{"formula": "amorphous Hf₀.₇Er₀.₃O₁.₈₅ in contact with ML WS₂", "xc": "ML-r²SCAN with hybrid band edges", "remark": "a learned potential made the glass; this method failed a lab check; 4f levels left out", "conduction band offset of the insulator with respect to the semiconductor [eV]": 2.35}
{"formula": "PbZrO3", "sg": "Pba2", "xc": "ML-r2SCAN", "mean linear CTE at 300 K [ppm/°C]": 5.4}